Estimates, from a fitted model

For each compound: ML-estimated band gap [eV]; ML-estimated shear modulus [GPa]
CoPdSeO6 = 1.7 46.4
TbK₀.₀₅Cs₂.₉₅Te₃ = 2.4 6.6
K₂NaCo₂H₅C₄O₁₄ = 3.7 21.7
Ag2BaK2Se3 = 2.1 16.5
Ga₁.₉₈Cu₀.₀₂S₂.₉₅ = 2.9 25.2
Al₀.₆₇Ga₀.₃₃P = 2.4 49.7
Ba₆Sc₄B₁₄O₃₃ = 5.1 36.3
GaOS3Sb = 2.6 15.1